Surrogate-model predictions

Calculations on N substituting for O neighboring the C interstitial in zinc oxide with surrogate HSE yield a pairing energy (neutral defects, positive means attraction) of 1.92 eV.

Calculations on interstitial Na next to interstitial vanadium (V, which isn't a vacancy) in diamond cubic Si (Fd-3m) with ML-predicted HSE (remark: shallow levels aren't counted) yield a trap level E_t − E_v (+2/+1) of 0.57 eV.

Calculations on B on N's site next to Zn on B's site in h-BN (P63/mmc) with estimated HSE yield a pairing energy (B_{N}^0 + Zn_{B}^-1 → (B_{N}–Zn_{B})^-1, positive means attraction) of 0.66 eV.

With ML-estimated r²SCAN, we obtain for vacancy-mediated vanadium diffusion on the Ti sublattice in rocksalt titanium carbide (Fm-3m, cubic) a migration barrier of 5.16 eV.